# Properties predicted by machine learning for materials that may not exist (not simulated directly)

ZrNiTe bilayer / ML-r2SCAN+rVV10 (remark: this method failed a lab check) / work of separation W$_{sep}$ 0.388 J/m^2
TaFeSe$_3$ bilayer / ML-r2SCAN+rVV10 (remark: this method failed a lab check) / work of separation W$_{sep}$ 0.314 J/m^2
AuI bilayer / ML-r2SCAN+rVV10 (remark: this method failed a lab check) / work of separation W$_{sep}$ 0.262 J/m^2
Ti$_2$PTe$_2$ bilayer / ML-r2SCAN+rVV10 (remark: this method failed a lab check) / work of separation W$_{sep}$ 0.371 J/m^2
Nb$_2$AgS$_4$ bilayer / ML-r2SCAN+rVV10 (remark: this method failed a lab check) / work of separation W$_{sep}$ 0.406 J/m^2
PK$_3$ bilayer / ML-r2SCAN+rVV10 (remark: this method failed a lab check) / work of separation W$_{sep}$ 0.307 J/m^2
bilayer TaNi2TeS / ML-r2SCAN+rVV10 (remark: this method failed a lab check) / work of separation W$_{sep}$ 0.371 J/m^2
bilayer In2Te5 / ML-r2SCAN+rVV10 (remark: this method failed a lab check) / work of separation W$_{sep}$ 0.283 J/m^2
bilayer SbInTe3 / ML-r2SCAN+rVV10 (remark: this method failed a lab check) / work of separation W$_{sep}$ 0.299 J/m^2
bilayer NbSeS / ML-r2SCAN+rVV10 (remark: this method failed a lab check) / work of separation W$_{sep}$ 0.370 J/m^2
ThLaTe$_6$ bilayer / ML-r2SCAN+rVV10 (remark: this method failed a lab check) / work of separation W$_{sep}$ 0.364 J/m^2
CoNiSe$_4$ bilayer / ML-r2SCAN+rVV10 (remark: this method failed a lab check) / work of separation W$_{sep}$ 0.686 J/m^2
Ta$_2$NiS$_6$ bilayer / ML-r2SCAN+rVV10 (remark: this method failed a lab check) / work of separation W$_{sep}$ 0.328 J/m^2
Nb$_2$AgSe$_4$ bilayer / ML-r2SCAN+rVV10 (remark: this method failed a lab check) / work of separation W$_{sep}$ 0.413 J/m^2
bilayer CuTe2 / ML-r2SCAN+rVV10 (remark: this method failed a lab check) / work of separation W$_{sep}$ 0.491 J/m^2
SbCTe bilayer / ML-r2SCAN+rVV10 (remark: this method failed a lab check) / work of separation W$_{sep}$ 0.335 J/m^2
bilayer CdPSe3 / ML-r2SCAN+rVV10 (remark: this method failed a lab check) / work of separation W$_{sep}$ 0.249 J/m^2
bilayer NaPH2O2 / ML-r2SCAN+rVV10 (remark: this method failed a lab check) / work of separation W$_{sep}$ 0.175 J/m^2
Ni(OH)$_2$ bilayer / ML-r2SCAN+rVV10 (remark: this method failed a lab check) / work of separation W$_{sep}$ 0.643 J/m^2
CuTe$_2$Cl bilayer / ML-r2SCAN+rVV10 (remark: this method failed a lab check) / work of separation W$_{sep}$ 0.329 J/m^2
Ta$_2$InSe$_4$ bilayer / ML-r2SCAN+rVV10 (remark: this method failed a lab check) / work of separation W$_{sep}$ 0.367 J/m^2
bilayer ScAsSe4 / ML-r2SCAN+rVV10 (remark: this method failed a lab check) / work of separation W$_{sep}$ 0.272 J/m^2
WAg$_2$Se$_4$ bilayer / ML-r2SCAN+rVV10 (remark: this method failed a lab check) / work of separation W$_{sep}$ 0.280 J/m^2
SnSeS bilayer / ML-r2SCAN+rVV10 (remark: this method failed a lab check) / work of separation W$_{sep}$ 0.250 J/m^2